tetragonal magnesium silicon arsenide (#122), antisite magnesium on the silicon sublattice (Mg<sub>Si</sub>), in the growth that favours it most
functional: ML-r²SCAN with HSE06 band edges
remark: further charges may be stable
defect formation enthalpy with the Fermi energy at midgap: 1.42 eV

ZnGaSn2P17 (Pnma), (100) surface, from the bulk band edges
functional: ML-r2SCAN
ionisation energy: 5.18 eV